Every entry in this file is a machine-learned estimate of what the listed functional would return, not a calculated or measured result. Some random noise has been added.

Note on a vacancy with one Be on neighbouring lattice sites in Ge (Fd-3m) with the Ta interstitial attached (remark: all defects neutral): stepwise interstitial binding energy with ML-predicted HSE06 is 3.1 eV.
With ML-predicted r2SCAN+rVV10, the impurity-modified work of separation for the Pt(001)/delafossite-type PdCoO2(01-12) junction incorporating 5.8e14 Al atoms per square centimetre (remark: this method has passed no lab check, and failed one on pairs that react) is about 2.73 J/m².
Within ML-predicted HSE06, the pairing energy (isolated neutral defects minus neutral pair, positive if bound) for the Al_Te substitutional defect paired with an extra Ni atom on the monolayer at nearest-neighbour distance in monolayer MoTe2 comes to 1.2 eV.
[ML-predicted HSE06] The binding energy (neutral pair relative to its separate neutral parts, positive if bound) for a pair of adjacent defects in cubic BN comprising Ga occupying one B site and interstitial Zr is about 0.0 eV.
Based on ML-predicted r2SCAN, the separation energy per unit area (after relaxation, impurity kept on the side that minimizes the energy) for the Cr(110)/TiO2(100) (rutile structure) boundary decorated with 6.2 C atoms per square nanometre (remark: not checked against measurements) is estimated at 1.30 J/m².
Applied to the La monovacancy and Zr at an interstitial site side by side in La2O3 (P-3m1), ML-predicted HSE06 gives the pair stabilization energy (energy saved by combining two neutral defects into a neutral complex) as 8.9 eV.
Q: What is the ML-predicted r2SCAN interfacial work of separation (both surfaces relaxed, impurity retained by the one that binds it more strongly) for an overlayer of Ag(001) on fluorite-type CaF2(111) with 0.73 ML of C at the buried interface (remark: not checked against measurements)? A: 0.1 J/m².
